Estimated by a model fitted to DFT

Task: estimate the estimated r2SCAN+rVV10 result for P63/mmc PdTe(10-10) on Pnma CaZrO3(001) (remark: this method failed a lab check: work of separation).
Answer: separation work 0.6 J/m2